Machine-learning estimates, not calculations

- wurtzite AlN, Sc occupying one Al site with a single Fe atom replacing Al as its nearest neighbour: ML-estimated HSE06 (remark: shallow levels aren't counted) ε(+1/0) above the valence band maximum 0.49 eV